Machine-learning estimates, not calculations

HfSiO4 (space group I41/amd), Ru in interstitial configuration, q = 0, zircon-type by estimated r2SCAN => diffusion barrier 0.94 eV
beta-SiC, In in place of one Si atom paired with a H_i interstitial by ML-predicted HSE06 => neutral complex dissociation energy 3.11 eV
rutile TiO2, In substituting for Ti as a nearest neighbour of the O vacancy by ML-HSE06 => defect-pair binding energy for In_Ti(-1) + v_O(+2) → In_Ti–v_O(+1) 0.18 eV
bulk 2H-MoS2, nearest-neighbor pair of a Cl_i interstitial and substitutional lanthanum on the molybdenum sublattice by ML-HSE06 => reaction energy gain for La_Mo(0) + Cl_i(+1) → La_Mo–Cl_i(+1) 0.78 eV
monoclinic HfO2, nearest-neighbor pair of a Fe_i interstitial and Sc substituting for Hf by estimated HSE06 (remark: shallow levels aren't counted) => transition level above valence band (+1/0) 2.68 eV
beta-Ga2O3, complex of substitutional Sc on the Ga site and one Mo atom in place of a host Ga atom at nearest-neighbour separation by ML-estimated HSE06 => charge-conserving binding energy for Mo_Ga(+3) + Sc_Ga(0) → Mo_Ga–Sc_Ga(+3) 0 eV
NiSi (space group Pnma), Cl_Si-V_Si pair, orthorhombic by surrogate r2SCAN => kinetic barrier to long-range diffusion 1.56 eV
C (space group Fd-3m), single As atom replacing C directly beside an interstitial Na atom by estimated HSE06 (remark: shallow levels aren't counted) => ε(+1/0) − E_V 4.05 eV
rhombohedral LaAlO3, extra H atom between lattice sites adjacent to C substituting for La by ML-predicted HSE06 (remark: shallow levels aren't counted) => E(0/-2) − E_VBM 3.86 eV
zinc-blende InP, Si substituting for In beside a Ge_In substitution by ML-predicted HSE06 => binding energy evaluated at the conduction band's bottom -0.34 eV
tetragonal SnO, Li on the Sn site paired with Zr replacing a Sn atom by ML-HSE06 => binding energy of the neutral pair 0.14 eV
diamond cubic Si (space group Fd-3m), Au_Si-Be_i complex by ML-HSE06 => binding energy with the Fermi level at mid-gap 1.34 eV